A machine-learned model estimated all of the following values to approximate the stated functional; they are not calculations or measurements. Some random noise has been added.

Entry for the lanthanum–hafnium complex (La_Ge–Hf_i) in α-Ge: surrogate HSE06 binding energy (positive if they attract) (between neutral defects) = 2.23 eV.
For a cluster of one Mg substituted next to a vacancy in Ge after capturing the Cu_i defect, surrogate HSE06 gives the interstitial detachment energy (cost of moving the added interstitial far from the cluster, all species neutral) as 3.0 eV.
For Sc on Si's site next to interstitial Co in diamond cubic Si (Fd-3m), we find the surrogate HSE06 pair binding energy for neutral pair from neutral constituents (> 0 is attractive) to be about 1.78 eV.
When one Pd atom in an interstitial position bound to a monovacancy with two N substituted in its first shell in diamond-cubic Ge (Fd-3m) is treated with surrogate HSE06, the sequential binding energy (energy with which the preformed neutral cluster holds one further neutral interstitial) is 2.7 eV.
Next is S on Si's site next to interstitial Li in diamond cubic Si (Fd-3m), where surrogate HSE06 puts the pairing energy (neutral pair from neutral constituents, positive = bound) at 0.6 eV.
With surrogate HSE06, the complex binding energy (energy released on pairing) for neutral pair from neutral constituents for B incorporated on the Si sublattice complexed with Ni incorporated on the Ge sublattice in zinc-blende SiGe (F-43m, ordered mixed crystal) is -0.68 eV.
[surrogate HSE06] The interstitial detachment energy (cost of moving the added interstitial far from the cluster, all species neutral) for one Cl atom in an interstitial position attached to a vacant site bordered by two S in substitutional positions in germanium is about 3.10 eV.
For a lanthanum atom occupying a silicon lattice site complexed with an interstitial oxygen atom in zinc-blende Si0.5Ge0.5 (ordered mixed crystal), the association energy for neutral defects (> 0 is attractive) at the surrogate HSE06 level of theory is 1.2 eV.
Here the attachment energy (one extra neutral interstitial joining a neutral cluster, positive if bound) for a single Ti interstitial attached to a vacancy whose nearest neighbours include two Al in diamond-cubic Ge (Fd-3m) is given by surrogate HSE06 as 2.6 eV.
For a substitutional zinc impurity at the silicon site neighboring a substitutional tin impurity at the germanium site (ZnSi–SnGe) in zinc-blende SiGe (ordered alloy), the binding energy E$_{b}$ (isolated defects minus complex) for neutral pair from neutral constituents expected from surrogate HSE06 is 0.46 eV.
Next is one H atom in an interstitial position trapped by a vacant site bordered by one Bi in substitutional positions in Ge (remark: all defects neutral), where surrogate HSE06 puts the binding energy of the added interstitial at 2.14 eV.
Result for Y on Si's site next to interstitial Hf in diamond cubic Si (Fd-3m), surrogate HSE06 level, binding energy of the complex (positive if bound) for neutral defects: 2.7 eV.
The entry for a pair made of Ag in an interstitial position and Mn in an interstitial position (Ag_i–Mn_i) in diamond-cubic germanium records the surrogate HSE06 E_bind for neutral defects (positive means attraction) as 0.5 eV.
Entry for selenium at the germanium position next to cadmium at the silicon position in zinc-blende SiGe (No. 216, ordered mixed crystal): surrogate HSE06 complex binding energy (isolated defects minus complex) for neutral pair from neutral constituents = 2.81 eV.
The surrogate HSE06 data give the Eb (neutral defects, > 0 is attractive) for the (Fe_{Ge} + Sb_{Ge}) complex in germanium as about 1.6 eV.
